SnSeO [P-3m1], Se vacancy, in the growth that favours it most / ML-r2SCAN+rVV10 with HSE06 band edges (remark: further charges may be stable) / ΔH_f (E_F = E_VBM + E_g/2) 1.0 eV
ZnInAlO₄ [Imma, No. 74], nitrogen atom occupying an oxygen lattice site / an ML model of the study of a defect (r2SCAN, against HSE06's band edges) (remark: further charges may be stable) / defect formation enthalpy at mid-gap E_F under the growth conditions most favourable to the defect 2.9 eV
ordered Mg₀.₅Zn₀.₅Te [P-4m2, No. 115], antimony atom occupying a tellurium lattice site / an ML model of the study of a defect (r2SCAN+rVV10, against HSE06's band edges, with one trapped carrier's self-interaction removed) (remark: further charges may be stable) / defect formation enthalpy at mid-gap E_F under the growth conditions most favourable to the defect 0.7 eV
MgTe [Fm-3m, No. 225], native tellurium interstitial, in the growth that favours it most / ML-r2SCAN+rVV10 with HSE06 band edges (remark: further charges may be stable) / ΔH_f (E_F = E_VBM + E_g/2) 2.5 eV